amorphous Al51Ta28Ti15Ge6 oxide / ML-r²SCAN+rVV10 (remark: a learned potential made the glass) / formation energy: -3.07 eV/atom
a-Lu–Ta–Zr–Si (50 at.% Lu, 23 at.% Ta, 11 at.% Zr and 16 at.% Si) / ML-r2SCAN meta-GGA (remark: a learned potential made the glass) / formation energy: -0.14 eV/atom
amorphous Ti54Ge19Sr18Ta9 oxide / ML-r²SCAN+rVV10 (remark: a learned potential made the glass) / formation energy: -3.01 eV/atom
melt-quenched amorphous Ge–As–Sb–S (3 at.% Ge, 6 at.% As, 34 at.% Sb and 57 at.% S) / ML-r²SCAN+rVV10 (remark: a learned potential made the glass) / formation energy: -0.18 eV/atom
melt-quenched amorphous BaAlOx (Ba:Al = 80:20) / ML-r²SCAN+rVV10 (remark: a learned potential made the glass) / formation energy: -2.98 eV/atom
melt-quenched amorphous hafnium titanium zirconium silicon oxide (Ti/(Hf+Ti+Zr+Si) = 0.25, Zr/(Hf+Ti+Zr+Si) = 0.1, Si/(Hf+Ti+Zr+Si) = 0.04) / ML-r²SCAN+rVV10 (remark: a learned potential made the glass) / formation energy: -3.59 eV/atom
melt-quenched amorphous Si0.862B0.138:H (13 at.% H, mass density 2.284 g cm⁻³) / ML-r²SCAN+rVV10 (remark: a learned potential made the glass) / formation energy: 0.27 eV/atom
amorphous Si44Al31Hf25 oxide / ML-r²SCAN+rVV10 (remark: a learned potential made the glass) / formation energy: -3.20 eV/atom